ML-r²SCAN+rVV10 with HSE06 band edges gives the tetragonal CuBSe2(103)/cubic silicon(111) heterojunction a band offset VBM(film) − VBM(substrate) of -0.29 eV.

ML-r²SCAN+rVV10 with HSE06 band edges predicts that the orthorhombic bismuth vanadate (001)/cubic tin telluride (110) heterojunction has a band offset VBM(film) − VBM(substrate) of -3.65 eV.

ML-r²SCAN+rVV10 with HSE06 band edges gives P-3m1 MgI2(0001) on Fm-3m BaTe(100) a band offset VBM(film) − VBM(substrate) of -2.29 eV.

ML-r²SCAN+rVV10 with HSE06 band edges predicts that the hexagonal thallium indium disulfide (0001)/rhombohedral BiAlO3(11-20) heterojunction has a band offset VBM(film) − VBM(substrate) of 2.54 eV.

ML-r²SCAN+rVV10 with HSE06 band edges gives the hexagonal manganese telluride (0001)/chalcopyrite silver aluminum telluride (101) heterojunction, coincidence cell 2 a band offset VBM(film) − VBM(substrate) of 0.24 eV.

ML-r²SCAN+rVV10 with HSE06 band edges gives the rhombohedral Ba3W2O9(01-12)/cubic ruthenium ditelluride (110) heterojunction a band offset VBM(film) − VBM(substrate) of -2.56 eV.

ML-r²SCAN+rVV10 with HSE06 band edges predicts that P63/mmc MoS2(0001) on Pm-3m BaSnO3(110), fit 2 has a band offset VBM(film) − VBM(substrate) of 2.02 eV.

ML-r²SCAN+rVV10 with HSE06 band edges gives the trigonal lanthanum oxysulfide (01-11)/tetragonal silver aluminum sulfide (101) heterojunction a band offset VBM(film) − VBM(substrate) of -0.42 eV.

ML-r²SCAN+rVV10 with HSE06 band edges gives the cubic RuGe(110)/trigonal BaMg2Sb2(0001) heterojunction a band offset VBM(film) − VBM(substrate) of 0.48 eV.

ML-r²SCAN+rVV10 with HSE06 band edges gives P63/mmc YCuO2(11-20) on R-3m Ba3V2O8(01-12) a band offset VBM(film) − VBM(substrate) of 2.47 eV.

ML-r²SCAN+rVV10 with HSE06 band edges gives I41/a SrMoO4(001) on Fm-3m LiI(100) a band offset VBM(film) − VBM(substrate) of -2.59 eV.

ML-r²SCAN+rVV10 with HSE06 band edges gives the cubic perovskite potassium tantalate (100)/orthorhombic antimony trisulfide (100) heterojunction a band offset VBM(film) − VBM(substrate) of -1.26 eV.

ML-r²SCAN+rVV10 with HSE06 band edges gives the tetragonal NaMgAs(101)/cubic gallium antimonide (100) heterojunction a band offset VBM(film) − VBM(substrate) of -0.94 eV.

ML-r²SCAN+rVV10 with HSE06 band edges predicts that Fm-3m KCl(100) on I-42m Cu2CdGeSe4(001) has a band offset VBM(film) − VBM(substrate) of -2.85 eV.

ML-r²SCAN+rVV10 with HSE06 band edges predicts that the cubic silicon(100)/trigonal MgAl2C2(10-11) heterojunction has a band offset VBM(film) − VBM(substrate) of 0.36 eV.

ML-r²SCAN+rVV10 with HSE06 band edges predicts that the tetragonal copper cadmium germanium selenide (001)/tetragonal scandium phosphate (110) heterojunction has a band offset VBM(film) − VBM(substrate) of 4.53 eV.